# Learned estimates of DFT results (not first-principles results)

* Ba$_3$HfSc$_{12}$Zn$_{10}$ in P4mm: ML-r²SCAN light transmittance τ$_v$ of a 10 nm layer 30.1 %
* Sr4Zn in P-6: ML-r²SCAN light transmittance τ$_v$ of a 10 nm layer 55.8 %
* Zr$_3$IrCu$_2$Al$_3$ in P$\bar{6}$2m: ML-r²SCAN light transmittance τ$_v$ of a 10 nm layer 24.9 %
* MnCaNi$_6$ in P4/mmm: ML-r²SCAN light transmittance τ$_v$ of a 10 nm layer 21.5 %